Approximate values from a learned model for possibly hypothetical materials (not calculations)

Q: What does ML-r2SCAN give for amorphous Ni57C24W19 (remark: a learned potential made the glass)?
A: The formation energy is 0.21 eV per atom.

Task: estimate the ML-r2SCAN+rVV10 result for amorphous Ba64Sn36 oxide (remark: a learned potential made the glass).
Answer: formation energy -2.53 eV per atom

Task: estimate the ML-r2SCAN result for amorphous Co69Nb19B12 (remark: a learned potential made the glass).
Answer: formation energy 0.02 eV per atom

Task: estimate the ML-r2SCAN+rVV10 result for a-P-H-Si-N (24 at.% H, 16 at.% Si and 10 at.% N, balance P, density 2.339 g/cm³) (remark: a learned potential made the glass).
Answer: formation energy -0.06 eV per atom

Q: What does ML-r2SCAN give for amorphous Fe51B15Co24Hf10 (remark: a learned potential made the glass)?
A: The formation energy is -0.02 eV per atom.

Q: What does ML-r2SCAN+rVV10 give for amorphous Ta71La29 oxide (remark: a learned potential made the glass)?
A: The formation energy is -3.27 eV per atom.

Q: What does ML-r2SCAN+rVV10 give for amorphous hafnium indium tantalum oxide (In/(Hf+In+Ta) = 0.31, Ta/(Hf+In+Ta) = 0.13) (remark: a learned potential made the glass)?
A: The formation energy is -3.10 eV per atom.

Q: What does ML-r2SCAN+rVV10 give for amorphous hafnium silicon zirconium oxide (Hf0.52Si0.27Zr0.21O2) (remark: a learned potential made the glass)?
A: The formation energy is -3.49 eV per atom.

Task: estimate the ML-r2SCAN+rVV10 result for amorphous Se76P24 oxide (remark: a learned potential made the glass).
Answer: formation energy -1.34 eV per atom

Task: estimate the ML-r2SCAN+rVV10 result for a-Se-As-Sn (23 at.% As and 17 at.% Sn, balance Se) (remark: a learned potential made the glass).
Answer: formation energy -0.15 eV per atom

Task: estimate the ML-r2SCAN result for B-Fe-Co-Hf metallic glass (31 at.% Fe, 21 at.% Co and 12 at.% Hf, balance B) (remark: a learned potential made the glass).
Answer: formation energy -0.15 eV per atom

Q: What does ML-r2SCAN+rVV10 give for a-Te-Se-Ge (30 at.% Se and 7 at.% Ge, balance Te) (remark: a learned potential made the glass)?
A: The formation energy is 0.06 eV per atom.

Task: estimate the ML-r2SCAN+rVV10 result for a-ITZO (Sn:In:Zn = 53:31:16) (remark: a learned potential made the glass).
Answer: formation energy -1.74 eV per atom

Q: What does ML-r2SCAN+rVV10 give for amorphous W76Hf14Si10 oxide (remark: a learned potential made the glass)?
A: The formation energy is -2.46 eV per atom.

Task: estimate the ML-r2SCAN+rVV10 result for amorphous titanium bismuth niobium oxide (Bi/(Ti+Bi+Nb) = 0.32, Nb/(Ti+Bi+Nb) = 0.27) (remark: a learned potential made the glass).
Answer: formation energy -2.65 eV per atom

Task: estimate the ML-r2SCAN+rVV10 result for amorphous Ti55Bi26Si19 oxynitride with 47% N (remark: a learned potential made the glass).
Answer: formation energy -2.03 eV per atom